Surrogate-model predictions

Task: estimate the surrogate r2SCAN+rVV10 result for W<sub>2</sub>B(101) (I4/mcm) on top of NiAl(111) (Pm-3m).
Answer: work of separation per unit area 5.03 J/m2

Task: estimate the surrogate r2SCAN+rVV10 result for BaTe<sub>2</sub>(112) (I4/mcm) on top of HfO<sub>2</sub>(10-1) (P2<sub>1</sub>/c).
Answer: work of separation per unit area 1.03 J/m2